Interstitial Si in orthorhombic MoSi₂O₇ (No. 24) (growth conditions giving the lowest defect formation energy) was studied in ML-r²SCAN with HSE06 band edges (remark: further charges may be stable), where its formation energy with Fermi level in mid gap equals 2.56 eV.

S incorporated on the As sublattice in tetragonal cadmium diarsenide (CdAs₂) (No. 98) (growth conditions giving the lowest defect formation energy) was studied in ML-r²SCAN+rVV10 with HSE06 band edges (remark: further charges may be stable), where its formation energy with Fermi level in mid gap equals 0.89 eV.

S on N's site in Ba31YO31N (R3m) was studied in an ML model of the study of a defect (r²SCAN, against HSE06's band edges) (remark: further charges may be stable), where its defect's formation energy in mid-gap, under the growth that favours it equals -0.03 eV.

An O-on-P antisite defect in tetragonal In₃PN₂O₁₂ (No. 82) (growth conditions giving the lowest defect formation energy) was studied in ML-r²SCAN+rVV10 with HSE06 band edges (remark: further charges may be stable), where its formation energy with Fermi level in mid gap equals 6.85 eV.